Learned estimates of DFT results for materials that may not exist

## Sr2TmBiO6 (space group No. 14)
ML-r2SCAN results
max. phonon frequency: 678 cm⁻¹